ML estimates for possibly hypothetical materials:

Calculations on diffusion of interstitial scandium in cubic GaSc₃As₄ (space group P4̄3m) (ion charge: 3, path: the easiest) with ML-HSE06 on a learned potential's paths yield a migration barrier of 0.97 eV.
With ML-HSE06 on a learned potential's paths, we obtain for germanium diffusion via vacancies in monoclinic barium orthogermanate (space group P2₁/m) (ion charge: 2, path: the easiest) a migration barrier of 1.46 eV.
With ML-r²SCAN+U on a learned potential's paths, we obtain for diffusion of interstitial oxygen in rhombohedral CoFeO₂ (space group R3̄m) (path: the easiest) a migration barrier of 0.82 eV.
Calculations on yttrium diffusion via vacancies in tetragonal yttrium niobate (space group I4₁/a) (ion charge: 3, path: the easiest) with ML-HSE06 on a learned potential's paths yield a migration barrier of 2.84 eV.
With ML-r²SCAN on a learned potential's paths, we obtain for Hg migration by the vacancy mechanism in HgCr2Se4 (space group C2/m) (path: the easiest) a migration barrier of 0.69 eV.
Calculations on platinum diffusion via vacancies in cubic Pt₃Rh (space group Pm3̄n) (path: the easiest) with ML-r²SCAN on a learned potential's paths yield a migration barrier of 1.18 eV.
With ML-HSE06 on a learned potential's paths, we obtain for diffusion of interstitial nickel in orthorhombic nickel niobate (space group Pbam) (ion charge: 2, path: the easiest) a migration barrier of 1.89 eV.
With ML-r²SCAN on a learned potential's paths, we obtain for Se migration by the interstitial mechanism in Co5CaSe (space group P4/mmm) (path: the easiest) a migration barrier of 0.84 eV.
With ML-HSE06 on a learned potential's paths, we obtain for diffusion of interstitial selenium in cubic Ca₈Te₇Se (space group F4̄3m) (path: the easiest) a migration barrier of 0.53 eV.
With ML-r²SCAN on a learned potential's paths, we obtain for diffusion of interstitial sodium in monoclinic Na₂Zn(VO₃)₄ (space group P2₁/c) (ion charge: 1, path: the easiest) a migration barrier of 0.43 eV.
Calculations on diffusion of interstitial strontium in orthorhombic Sr₂TeSe₅ (space group Cmm2) (ion charge: 1, path: the easiest) with ML-r²SCAN on a learned potential's paths yield a migration barrier of 0.57 eV.
With ML-r²SCAN on a learned potential's paths, we obtain for calcium diffusion via vacancies in trigonal CaGe₄O₉ (space group P321) (ion charge: 2, path: the easiest) a migration barrier of 1.46 eV.